Estimates from a network trained on simulations for materials that may not exist

1. C2Sc4Sn (R-3m): ML-r²SCAN plasma frequency 3.3 eV
2. Ga2O3 on GaN: ML-r2SCAN with hybrid band edges (remark: a learned potential made the glass; this method failed a lab check) electron barrier 0.3 eV
3. Cu3Li10ScSeTe7 (Cc): ML-r²SCAN static dielectric constant 10
4. HfLaPPd (Immm), (101) surface plane: ML-r²SCAN surface energy 1.2 J/m2
5. Hf5Sn4 (P6_3/mcm): ML-PBEsol with spin–orbit coupling phonon-limited resistivity at 300 K 51 μΩ cm
6. Ba2Ga6O11 (Pnnm), Na_Ba: ML-DD-RSH-CAM (remark: further charges may be stable) transition level above valence band (0/-1) 2.0 eV
7. BaTiO3(100) [P4mm] on top of Sb2TeSe2(0001) [R3m]: ML-r2SCAN+rVV10 (remark: this method failed a lab check) work of separation 0.4 J/m²
8. TiAl28 (I-43m): ML-r²SCAN plasma frequency 5.0 eV
9. BaTiO3(010) [Amm2]/Ca2GeO4(010) [Pnma] junction: ML-r2SCAN+rVV10 with HSE06 band edges valence offset (film less substrate) 0.5 eV
10. Ge2MgSe5 (Cmcm): ML-r2SCAN+rVV10 estimated band gap 0.6 eV
11. La2OS2 (Pnma), (001) surface plane, from the bulk band edges: ML-r2SCAN+rVV10 ionization energy 6.0 eV
12. BiCaO6SrTb (P2_1): ML-r2SCAN+rVV10 mean electron effective mass 0.7 m_e
13. AlGe5Mo3 (C2): ML-r²SCAN phonon-limited resistivity at 300 K 86 μΩ cm
14. CrO6Ta2 (C2/m): ML-HSE estimated band gap 2.5 eV
15. InPt2Tc (Fm-3m): ML-r²SCAN estimated band gap 0.0 eV
16. BiFe2O5Sb (Pmmn): ML-r2SCAN+U hole mass 8 m_e
17. LaInGeS4 (P21), Sb on Ge's site: ML-r2SCAN+rVV10 with HSE06 band edges (remark: further charges may be stable) transition level above valence band (+1/0) 0.8 eV
18. Hf0.8Sr0.2O1.1P0.47 on GaN: ML-r2SCAN with hybrid band edges (remark: a learned potential made the glass; this method failed a lab check) electron barrier 1.3 eV
19. strontium hafnium oxide (Pnma), Nb_Hf: ML-HSE (remark: further charges may be stable) transition level above valence band (+1/0) 4.2 eV
20. crystalline TaWN2 on amorphous HfO2: ML-r²SCAN (remark: a learned potential made the glass) unrelaxed work of separation 1.4 J/m²
21. Co13Zn2 (P-1): ML-r²SCAN bulk modulus 190 GPa
22. Cr3Co14Te7O50 (P-1): ML-r2SCAN+U mean electron effective mass 13 m_e
23. LaGa0.25Y0.75O3/CaSnO3 interface, strained to SrTiO3 (001): an ML model of a dielectric-dependent hybrid with spin–orbit coupling (remark: this method failed a lab check) electron barrier from the first layer into the second -2.3 eV
24. Ag2Ca2O6P (I-4): ML-HSE estimated band gap 0.4 eV